Properties predicted by machine learning (not simulated directly):

According to ML-r2SCAN, Ca2CN2 in R-3 has a high-frequency dielectric constant of 4.3.

According to ML-r2SCAN, a film of CuGa2 on GaN (000-1) has a γ_int of 1.0 J m-2.

According to ML-r2SCAN+rVV10, a neutral platinum-site vacancy (VPt) in PtTl2SbTe4 in Fddd (at the Pt-rich extreme) has a ΔEf of 0.9 eV.

According to ML-r2SCAN, Au3Ti/a-HfO2, interfacial oxygen 7 nm⁻² (remark: a learned potential made the glass; this method failed a lab check) has a metal gate effective work function of 4.9 eV.

At the ML-HSE06 level, amorphous Si72V28 oxide (remark: a learned potential made the glass) shows an estimated band gap (tail states included) of 4.8 eV.

According to ML-r2SCAN+D4, ScCuSe2 in R3m has a bulk modulus B0 of 76 GPa.

According to ML-r2SCAN+rVV10, two-layer V2Te2O7F2 (remark: this method failed a lab check) has a work of separation of 0.79 J m-2.

At the ML-PBEsol level, PbAlTi in P-4m2 shows an estimated E_gap of 0.0 eV.

At the ML model of a learned potential level, melt-quenched amorphous Si0.51Ta0.37La0.12O1.153N0.648 shows a density (d) of 5.3 g/cm3.

According to ML-r2SCAN, Au3CaLa4 in Pmm2 has a shear modulus μ of 12 GPa.

At the ML-r2SCAN, with HSE06's ε∞ level, Ru4Lu2O15 in P2_1/c shows a static relative permittivity of 13.

At the ML-r2SCAN level, InRhZrLa in P4mm shows a plasma energy of 3.7 eV.

According to ML-r2SCAN+rVV10, a neutral magnesium-site vacancy (VMg) in Mg3O2S in Immm (at the Mg-rich extreme) has a ΔEf of 6.4 eV.

According to ML-r2SCAN+rVV10, MoHfO5 in P-1 has a conduction-band effective mass of 2.3 mₑ.

At the ML-r2SCAN level, Sn15As5Cl6O20F9 in R3 shows a shear modulus μ of 10 GPa.

According to ML-r2SCAN with HSE06 band edges, a film of LaIr5 on InGaP2 (001) (remark: this method failed a lab check) has an n-type Schottky barrier height of 0.7 eV.

At the ML-r2SCAN level, NiPt3 in C2/m shows a bulk modulus B0 of 246 GPa.

According to ML-r2SCAN, CdFe3Te4 in Cm (at 300 K) has an isotopically pure lattice thermal conductivity of 3 W/m·K.

At the ML-r2SCAN level, Ag on amorphous SiO2 (remark: a learned potential made the glass) shows an unrelaxed work of adhesion of 0.2 J m-2.

According to ML-r2SCAN+rVV10, CdH27C14S4N5O13 in C2 has a heat of formation of -0.5 eV per atom.

According to ML-HSE06, WCo3Mn7TiO18 in P6_3/m has an estimated E_gap of 1.7 eV.

According to ML-r2SCAN, CoAl on F-terminated diamond(001) has a γ_int of -2.3 J m-2.

At the ML-HSE06 + spin-orbit coupling level, In0.4375Ga0.5625P0.875Sb0.125/In0.125Al0.875As0.875P0.125 on GaAs(001) (remark: this method failed a lab check) shows a conduction band step from In0.4375Ga0.5625P0.875Sb0.125 to In0.125Al0.875As0.875P0.125 of 0.0 eV.

According to ML-r2SCAN, a-Fe56Hf27Ga17 (remark: a learned potential made the glass) has a ΔEf of -0.1 eV per atom.